Estimated by a model fitted to DFT

[ML-r²SCAN+rVV10] RbI (110) (Fm3̄m) on Sr₂GeSe₄ (010) (Ama2): work of separation = 0.38 J/m²
[ML-r²SCAN+rVV10] P63/mcm Hf5Ge3(0001) on R-3m RbHoO2(10-14) (remark: this method failed a lab check: work of separation): work of separation = 1.68 J/m²
[ML-r²SCAN+rVV10] TbHg (111) (Pm3̄m) on Co₂MnSi (111) (Fm3̄m): work of separation = 3.56 J/m²
[ML-r²SCAN+rVV10] CuS (0001) (P6₃/mmc) on Cu₂CdGeS₄ (010) (Pmn2₁) (remark: this method failed a lab check: work of separation): work of separation = 0.77 J/m²
[ML-r²SCAN+rVV10] Zr₂Se (010) (Pnnm) on MgCl₂ (0001) (P3̄m1) (remark: this method failed a lab check: work of separation): work of separation = 0.46 J/m²
[ML-r²SCAN+rVV10] TiCoSb (110) (F4̄3m) on Ca₂PI (0001) (R3̄m): work of separation = 0.62 J/m²
[ML-r²SCAN+rVV10] NaNO₃ (0001) (R3̄c) on MgBr₂ (0001) (P3̄m1): work of separation = 0.16 J/m²
[ML-r²SCAN+rVV10] Mg (101̄0) (P6₃/mmc) on Si (111) (Fd3̄m) (remark: this method failed a lab check: work of separation): work of separation = 2.01 J/m²
[ML-r²SCAN+rVV10] ZrMo₂ (110) (Fd3̄m) on KBr (110) (Fm3̄m) (remark: this method failed a lab check: work of separation): work of separation = 0.75 J/m²
[ML-r²SCAN+rVV10] TaB (001) (Cmcm) on MoTe₂ (001) (P2₁/m): work of separation = 1.4 J/m²
[ML-r²SCAN+rVV10] Mg (0001) (P6₃/mmc) on Zr₂Si (101) (I4/mcm): work of separation = 1.94 J/m²
[ML-r²SCAN+rVV10] P-6m2 MoP(10-11) on P6/mmm YGa2(0001): work of separation = 2.97 J/m²